Machine-learning estimates, not calculations

- HfO2 (Pca21), 1NN complex of Lu substituting for Hf with Zr at a site normally held by Hf: estimated HSE06 (remark: shallow levels aren't counted) (+1/0) level measured from the valence band maximum 0.46 eV
- zinc-blende GaSb, Si at a site normally held by Ga and N substituting for Sb side by side: ML-predicted HSE06 (remark: shallow levels aren't counted) transition level for +1/-1 relative to the VBM 0.59 eV
- β-Ga2O3, Cl_i-Na_i pair: ML-estimated HSE06 (remark: shallow levels aren't counted) +2/+1 charge-state transition energy above the VBM 2.42 eV
- rhombohedral LaAlO3, C on the O site next to Sc at a La site: ML-estimated HSE06 (remark: shallow levels aren't counted) +4/+2 ionization level above the VBM 2.52 eV
- elemental silicon, interstitial vanadium neighboring interstitial Co: surrogate DFT-HSE06 (remark: shallow levels aren't counted) transition level above valence band (+1/0) 0.75 eV
- quartz (SiO2) (P3221), silver atom occupying a silicon site next to substitutional arsenic on the silicon sublattice: estimated HSE06 (remark: shallow levels aren't counted) -1/-2 charge-state transition energy above the VBM 3.41 eV
- wurtzite ZnO, F_i interstitial beside sulfur on the oxygen site: ML-HSE06 (remark: shallow levels aren't counted) ε(+1/-1) above the valence band maximum 1.18 eV
- bixbyite In2O3 (Ia-3), As on In's site next to interstitial Cl: ML-predicted HSE06 (remark: shallow levels aren't counted) energy of the +3/+1 transition above the valence band top 1.67 eV
- α-Al2O3, Zn on Al's site next to interstitial F: ML-predicted HSE06 (remark: shallow levels aren't counted) transition level above valence band (+1/0) 0.47 eV
- β-Si3N4, C interstitial beside substitutional Sn on the Si sublattice: ML-estimated HSE06 (remark: shallow levels aren't counted) thermodynamic charge transition level (-2/-3) from the valence band 5.67 eV
- Hf0.5Zr0.5O2 in hafnia's polar orthorhombic form, with Hf and Zr in alternate (001) planes, Sc on Hf's site next to interstitial O: estimated HSE06 (remark: shallow levels aren't counted) +2/+1 ionization level above the VBM 0.62 eV
- 4H-SiC, indium replacing a carbon atom paired with substitutional zinc on the carbon sublattice: surrogate HSE06 (remark: shallow levels aren't counted) -2/-3 charge-state transition energy above the VBM 2.78 eV
- zinc-blende GaAs, Br on As's site next to O on As's site: estimated HSE06 (remark: shallow levels aren't counted) E(+3/+1) − E_VBM 0.24 eV
- orthorhombic Si2N2O, nearest-neighbour configuration of substitutional F on the O site and Te on the N sublattice: ML-HSE06 (remark: shallow levels aren't counted) 0/-2 level relative to the VBM 5.56 eV
- wurtzite AlN (P63mc), 1NN complex of an empty Al lattice site with Nb on the Al sublattice: ML-estimated HSE06 (remark: shallow levels aren't counted) ε(0/-1) − E_V 1.98 eV
- 2H-MoS2, nearest-neighbour pair of interstitial Mn and Ti on the Mo sublattice: ML-HSE06 (remark: shallow levels aren't counted) +1/0 level relative to the VBM 0.06 eV
- zinc-blende ZnTe, C occupying one Zn site in the first coordination shell of a single Fe atom replacing Zn: ML-HSE06 (remark: shallow levels aren't counted) +2/0 level, VBM-referenced 0.79 eV
- bulk 2H-WSe2, interstitial F and Sc occupying one W site on neighbouring sites: estimated HSE06 (remark: shallow levels aren't counted) location of ε(-1/-2) above the valence band edge 0.72 eV
- wurtzite BeO (P63mc), complex of a single Sb atom replacing Be and Li substituting for Be at nearest-neighbour separation: estimated HSE06 (remark: shallow levels aren't counted) -2/-4 charge-state transition energy above the VBM 9.42 eV
- zinc-blende ZnSe, 1NN complex of a vacant Se site with the F-on-Se substitution: ML-estimated HSE06 (remark: shallow levels aren't counted) E(+3/+1) − E_VBM 1.03 eV
- hexagonal La2O3 (P-3m1), Na_La-Fe_i pair: ML-predicted HSE06 (remark: shallow levels aren't counted) energy of the +2/+1 transition above the valence band top 1.14 eV
- monoclinic ZrO2, complex of a B_Zr substitution and zinc substituting for zirconium: ML-predicted HSE06 (remark: shallow levels aren't counted) thermodynamic +2/+1 level above the valence band 0.24 eV
- wurtzite GaN, extra Cl atom between lattice sites and Cl occupying one N site on neighbouring sites: estimated HSE06 (remark: shallow levels aren't counted) +3/+1 ionization level above the VBM 1.34 eV
- C (Fd-3m), nearest-neighbour pair of S on the C sublattice and an extra Fe atom between lattice sites: ML-estimated HSE06 (remark: shallow levels aren't counted) position of the +2/+1 level above the VBM 2 eV
- In0.5Ga0.5As, with In and Ga in alternate (001) planes (the real alloy is mostly random), substitutional Te on the As sublattice beside an O_As substitution: surrogate HSE06 (remark: shallow levels aren't counted) +2/0 level relative to the VBM 0.53 eV
- rutile SnO2, extra Cl atom between lattice sites and a vacancy on the Sn sublattice on neighbouring sites: ML-HSE06 (remark: shallow levels aren't counted) transition level for +1/0 relative to the VBM 1.42 eV
- InGaZnO4 (P2/m), cadmium in place of one gallium atom paired with lithium at a zinc site, an ordered alloy: estimated HSE06 (remark: shallow levels aren't counted) +1/0 level relative to the VBM 0.33 eV
- zircon, ZrSiO4, Zr vacancy next to a vacancy on the Zr site: ML-predicted HSE06 (remark: shallow levels aren't counted) position of the -6/-8 level above the VBM 2.85 eV
- cubic BAs (F-43m), vacancy left by a missing B atom next to a single Na interstitial: surrogate HSE06 (remark: shallow levels aren't counted) location of ε(0/-1) above the valence band edge 0.53 eV
- zinc-blende SiGe (F-43m), C at a Si site paired with a Co interstitial, an ordered alloy: ML-estimated HSE06 (remark: shallow levels aren't counted) position of the +1/0 level above the VBM 0.85 eV
- fluorite CeO2, H atom at an interstitial site beside a H atom at an interstitial site: surrogate HSE06 (remark: shallow levels aren't counted) +2/0 level, VBM-referenced 3.23 eV